Ba2BiO6V (Cmc21) was studied in ML-DFT (r2SCAN), where its phonon free energy F_ph(298 K) equals 10 meV atom⁻¹. BiLaTiO6 (P312) was studied in ML-DFT (r2SCAN), where its phonon free energy F_ph(298 K) equals 28 meV atom⁻¹.